Estimated by a model fitted to DFT

wurtzite ZnO [P63mc], H at an interstitial site in the first coordination shell of Zr on the Zn sublattice | estimated HSE06 (remark: shallow levels aren't counted) | transition level above valence band (+3/+1) 2.26 eV
monoclinic HfO2, nearest-neighbour pair of substitutional Ba on the Hf site and the N_i defect | ML-HSE06 | defect-pair binding energy for Ba_Hf(0) + N_i(+3) → Ba_Hf–N_i(+3) 1.14 eV